# Learned estimates of DFT results (not first-principles results)

Q: What does ML-r2SCAN+rVV10 give for the Pb(001)–matlockite-type LaOBr(001) interface (remark: this method failed a lab check)?
A: The separation work is 0.22 J m-2.

Task: estimate the ML-r2SCAN+rVV10 result for SmSI(0001) [R-3m]/C(111) [Fd-3m] (remark: this method failed a lab check).
Answer: ideal work of separation (W_sep) 0.39 J m-2

Task: estimate the ML-r2SCAN result for ScMoN3 in P21/m, #11 (remark: without LO-TO splitting).
Answer: ω_max(Γ) 944 cm^-1

Q: What does ML-r2SCAN give for Y2RuOs3Si4 in P-4m2?
A: The estimated VBM–CBM gap is 0.00 eV.

Task: estimate the ML-r2SCAN with HSE06 band edges result for a VSb2/O-terminated diamond(110) stack (remark: this method failed a lab check).
Answer: Schottky barrier height for electrons 3.31 eV

Q: What does ML-HSE06 give for YMg(SO4)(OH)3 in Pnma, #62?
A: The ε∞ is 2.63.

Q: What does ML-r2SCAN give for InRuSi in Ima2?
A: The plasma frequency ωp is 2.59 eV.

Task: estimate the ML-r2SCAN result for the (Pt_Rb + Rb_Pt) defect complex in RbPtGa2 in R-3m, #166 (charge: 0).
Answer: E_f (close antisite pair) 3.34 eV

Q: What does ML-r2SCAN+rVV10 give for melt-quenched amorphous gallium-bismuth-silicon-arsenic (48 at.% Ga, 40 at.% Bi, 8 at.% Si and 4 at.% As) (remark: a learned potential made the glass)?
A: The modulus of elasticity is 44.2 GPa.

Task: estimate the ML-r2SCAN+rVV10 result for a (100) slab of CsSrBr3 (cesium strontium bromide) in Pnma, #62.
Answer: E_surf 0.31 J m-2

Task: estimate the ML-r2SCAN with hybrid band edges result for amorphous Al2Ti2O7/monolayer MoSe2 (remark: a learned potential made the glass; this method failed a lab check).
Answer: conduction-edge offset (Al2Ti2O7 minus MoSe2) 0.57 eV

Task: estimate the ML-r2SCAN with HSE06 band edges result for CaSi2 on c-BN(110) (remark: this method failed a lab check).
Answer: Schottky barrier height for electrons 2.02 eV